In₂GaRhO₆ in P2₁/c | ML-HSE06 hybrid DFT | ion-clamped dielectric constant: 5.0
TlCd2TaTe4 in Ama2 | ML-r2SCAN meta-GGA | r2SCAN high-frequency relative permittivity: 8
LiAc₂TaO₆ in P2₁/c | ML-r²SCAN and HSE06 | ion-clamped dielectric constant: 4.1
K3Er2I9 in P63/mmc | ML-r²SCAN and r²SCAN+rVV10 | ion-clamped dielectric constant: 3.5